At the ML-r2SCAN with hybrid band edges level, an amorphous Sn<sub>0.7</sub>La<sub>0.3</sub>O<sub>1.85</sub>/SiGe<sub>3</sub> gate stack (remark: a learned potential made the glass; this method failed a lab check) shows a conduction band discontinuity (barrier for electrons) of -0.1 eV.

According to ML-r2SCAN with hybrid band edges, an amorphous Y<sub>0.9</sub>Ti<sub>0.1</sub>O<sub>1.55</sub>/1L WS<sub>2</sub> gate stack (remark: a learned potential made the glass; this method failed a lab check) has a conduction band discontinuity (barrier for electrons) of 3.1 eV.

At the ML-r2SCAN with hybrid band edges level, an amorphous Hf<sub>0.6</sub>Ca<sub>0.4</sub>O<sub>1.6</sub>/1L WSe<sub>2</sub> gate stack (remark: a learned potential made the glass; this method failed a lab check) shows a conduction band discontinuity (barrier for electrons) of 2.5 eV.

At the ML-r2SCAN with hybrid band edges level, amorphous Si0.9Sc0.1O1.95 on monolayer WSe2 (remark: a learned potential made the glass; this method failed a lab check) shows a conduction band discontinuity (barrier for electrons) of 2.3 eV.

At the ML-r2SCAN with hybrid band edges level, an amorphous La<sub>0.7</sub>Si<sub>0.3</sub>ON<sub>0.43</sub>/GaN gate stack (remark: a learned potential made the glass; this method failed a lab check) shows a conduction band discontinuity (barrier for electrons) of 1.5 eV.

At the ML-r2SCAN with hybrid band edges level, an amorphous Zr<sub>0.7</sub>Al<sub>0.3</sub>O<sub>1.85</sub>/GaN gate stack (remark: a learned potential made the glass; this method failed a lab check) shows a conduction band discontinuity (barrier for electrons) of 1.7 eV.

According to ML-r2SCAN with hybrid band edges, an amorphous Si<sub>0.9</sub>P<sub>0.1</sub>O<sub>2.05</sub>/InGaAs<sub>2</sub> gate stack (remark: a learned potential made the glass; this method failed a lab check) has a conduction band discontinuity (barrier for electrons) of 4.6 eV.

At the ML-r2SCAN with hybrid band edges level, an amorphous Zn<sub>0.9</sub>Al<sub>0.1</sub>O<sub>1.05</sub>/1L MoTe<sub>2</sub> gate stack (remark: a learned potential made the glass; this method failed a lab check) shows a conduction band discontinuity (barrier for electrons) of 0.2 eV.

At the ML-r2SCAN with hybrid band edges level, an amorphous Mg<sub>0.8</sub>Zr<sub>0.2</sub>O<sub>1.2</sub>/1L WSe<sub>2</sub> gate stack (remark: a learned potential made the glass; this method failed a lab check) shows a conduction band discontinuity (barrier for electrons) of 2.4 eV.

According to ML-r2SCAN with hybrid band edges, an amorphous Hf<sub>0.6</sub>Ti<sub>0.4</sub>Se<sub>1.45</sub>N<sub>0.36</sub>/GaN gate stack (remark: a learned potential made the glass; this method failed a lab check) has a conduction band discontinuity (barrier for electrons) of 0.7 eV.

According to ML-r2SCAN with hybrid band edges, an amorphous Yb<sub>0.8</sub>Ta<sub>0.2</sub>O<sub>1.7</sub>/GaN gate stack (remark: a learned potential made the glass; this method failed a lab check) has a conduction band discontinuity (barrier for electrons) of 1.6 eV.

According to ML-r2SCAN with hybrid band edges, an amorphous Ga<sub>0.8</sub>Ti<sub>0.2</sub>O<sub>1.6</sub>/In<sub>2</sub>AsP gate stack (remark: a learned potential made the glass; this method failed a lab check) has a conduction band discontinuity (barrier for electrons) of 1.6 eV.

At the ML-r2SCAN with hybrid band edges level, an amorphous Al<sub>0.7</sub>Si<sub>0.3</sub>O<sub>1.65</sub>/InAlAs<sub>2</sub> gate stack (remark: a learned potential made the glass; this method failed a lab check) shows a conduction band discontinuity (barrier for electrons) of 2.4 eV.

At the ML-r2SCAN with hybrid band edges level, an amorphous P<sub>2</sub>O<sub>3</sub>/Ge<sub>7</sub>Sn gate stack (remark: a learned potential made the glass; this method failed a lab check) shows a conduction band discontinuity (barrier for electrons) of 4.7 eV.

According to ML-r2SCAN with hybrid band edges, an amorphous Mg<sub>0.8</sub>Ga<sub>0.2</sub>O<sub>1.1</sub>/4H-SiC gate stack (remark: a learned potential made the glass; this method failed a lab check) has a conduction band discontinuity (barrier for electrons) of -0.4 eV.

According to ML-r2SCAN with hybrid band edges, an amorphous La<sub>0.8</sub>Ta<sub>0.2</sub>O<sub>1.7</sub>/In<sub>2</sub>AsP gate stack (remark: a learned potential made the glass; this method failed a lab check) has a conduction band discontinuity (barrier for electrons) of 3.0 eV.